These calculated values have been blurred a little, so none is exact.

Here the segregation energy E_seg from the bulk for the S impurity occupying Si site 1 in atomic plane 1 of an amorphous Ti₀.₅₀(Si,Ge)0.50 contact to Si₀.₅Ge₀.₅ (sample 6, neighbouring atoms: 3 Ti, 2 Ge and 1 Si) is given by approximate r2SCAN (VASP, relaxed) as about -3.19 eV.
Based on approximate r2SCAN (VASP, relaxed, k points: 4), the segregation energy E_seg from the bulk for a-Co₀.₅₀Si₀.₅₀/Si interface model 3 with B_Si in plane 4 (site 1, 4 Si in the first shell) is estimated at -0.08 eV.
Approximate r2SCAN (VASP, unrelaxed) segregation energy E_seg from the bulk for the As-doped a-Ti₀.₅₀Si₀.₅₀/Si contact (wide-cell sample 1, dopant on Si site 1 in plane 5, with 4 Si neighbors): -0.51 eV.
Based on approximate HSE06 (VASP, unrelaxed), the segregation energy E_seg from the bulk for the P-doped a-Ti₀.₅₀Si₀.₅₀/Si contact (wide-cell sample 1, dopant on Si site 8 in plane 4, with 4 Si neighbors) is estimated at -0.1 eV.
The approximate r2SCAN (VASP, relaxed) value of the segregation energy E_seg from the bulk for Sn for Si in plane 2 (site 3, with 1 Ti and 4 Si as neighbours) at a contact of amorphous Ti0.62Si0.38 on Si, sample 1 is about 0.01 eV.
In this work, the segregation energy E_seg from the bulk for a-Ti₀.₅₀Si₀.₅₀/Si interface model 26 with B_Si in plane 3 (site 1, 4 Si in the first shell) at the approximate r2SCAN (Ansatz, unrelaxed) level is -0.80 eV.
Using approximate HSE06 + SOC, we find that the segregation energy E_seg from the bulk for Se-doped a-Ti₀.₅₀(Si,Ge)0.50/Si₀.₅Ge₀.₅ contact sample 13 (dopant on Si site 2, plane 5, coordination: 1 Ge + 3 Si) is -0.6 eV.
Question: For substitutional Al on Si site 4 (1 Ti and 4 Si neighbors) in layer 3 of the a-Ti₀.₅₀Si₀.₅₀/Si interface (sample 1), what is the segregation energy E_seg from the bulk in approximate r2SCAN (VASP, relaxed)? Answer: about -1.1 eV.
For Sn-doped a-Ti₀.₅₀(Si,Ge)0.50/Si₀.₅Ge₀.₅ contact sample 13 (dopant on Si site 1, plane 3, coordination: 1 Ge + 3 Si), approximate r2SCAN (Ansatz, on VASP's structure, spin orbit: False) gives the segregation energy E_seg from the bulk as -0.06 eV.
